Im-3m Nb(111) on R-3m RbDyS2(0001) by ML-r2SCAN+rVV10 with HSE06 band edges (remark: this method failed a lab check; 4f levels left out) => electron barrier 2.94 eV
R-3m Bi4Se3(0001) on top of P21/c NdCuS2(001) by ML-r2SCAN+rVV10 with HSE06 band edges (remark: this method failed a lab check; 4f levels left out) => electron barrier 0.87 eV
P213 CoSi(100) on top of P-3m1 La2O3(0001) by ML-r2SCAN+rVV10 with HSE06 band edges (remark: this method failed a lab check) => electron barrier 2.06 eV
I4/mcm CuAl2(110) on top of I-42d ZnSnSb2(101) by ML-r2SCAN+rVV10 with HSE06 band edges (remark: this method failed a lab check) => electron barrier 0.38 eV